## HgNb [P4/nmm, no. 129]
ML-r²SCAN results
Fermi-surface rms average of vF: 5.83 ×10⁵ m/s

## Zr8Ta2Sn2CO3 [Fddd, no. 70]
ML-r²SCAN results
Fermi-surface rms average of vF: 2.85 ×10⁵ m/s

## Sc4GePO2 [P2/m]
ML-r²SCAN results
Fermi-surface rms average of vF: 4.76 ×10⁵ m/s

## Zn3Si4 [C2/m, no. 12]
ML-r²SCAN results
Fermi-surface rms average of vF: 8.3 ×10⁵ m/s

## SrLaRe3B4C4 [Cm, no. 8]
ML-r²SCAN results
Fermi-surface rms average of vF: 3.69 ×10⁵ m/s

## BaAg2Ga2 [P4/nmm, no. 129]
ML-r²SCAN results
Fermi-surface rms average of vF: 5.44 ×10⁵ m/s

## Y2Mg3Al2 [Cmmm]
ML-r²SCAN results
Fermi-surface rms average of vF: 5.04 ×10⁵ m/s

## Ca3Nd3In4Cu4Sn4 [Pmmm, no. 47]
ML-r²SCAN results
Fermi-surface rms average of vF: 4.61 ×10⁵ m/s

## Sc4PdAl12 [Im-3m, no. 229]
ML-r²SCAN results
Fermi-surface rms average of vF: 4.90 ×10⁵ m/s

## Ti9Mg3C2 [P-3m1, no. 164]
ML-r²SCAN results
Fermi-surface rms average of vF: 1.72 ×10⁵ m/s

## MgAl4Ga [Pmmm, no. 47]
ML-r²SCAN results
Fermi-surface rms average of vF: 13.3 ×10⁵ m/s

## NbNi9In2 [P4/mmm, no. 123]
ML-r²SCAN results
Fermi-surface rms average of vF: 2.35 ×10⁵ m/s